Estimated by a model fitted to DFT

With surrogate r²SCAN+rVV10, we obtain for P63/mmc Ti2AlN(0001) on Cmcm ZrSi2(001) a work of separation per unit area of 3.82 J m-2. Calculations on BaMg2P2 (0001) (P-3m1) with a HgF2 (111) (Fm-3m) overlayer with surrogate r²SCAN+rVV10 yield a work of separation per unit area of 1.8 J m-2. With surrogate r²SCAN+rVV10, we obtain for CaS (100) (Fm-3m) with a ZnCN2 (100) (I-42d) overlayer a work of separation per unit area of 0.62 J m-2. Calculations on MnO (100) (Fm-3m) with a V3S (110) (I-42m) overlayer with surrogate r²SCAN+rVV10 (remark: this method failed a lab check: work of separation) yield a work of separation per unit area of 2.22 J m-2. Calculations on La2O2Te (103) (I4/mmm) with a VB2 (10-12) (P6/mmm) overlayer with surrogate r²SCAN+rVV10 (remark: this method failed a lab check: work of separation) yield a work of separation per unit area of 1.57 J m-2. Calculations on Re (0001) deposited on fluorite-type CeO2 (110) with surrogate r²SCAN+rVV10 (remark: this method failed a lab check: a work of adhesion's change between two substrates) yield an interface separation energy of 1.82 J m-2. Calculations on NbPd3 (001) (I4/mmm) with a La2BiO2 (101) (I4/mmm) overlayer with surrogate r²SCAN+rVV10 yield a work of separation per unit area of 2.51 J m-2. Calculations on IrSi (101) (Pnma) with a LiTl (111) (Pm-3m) overlayer with surrogate r²SCAN+rVV10 yield a work of separation per unit area of 1.93 J m-2.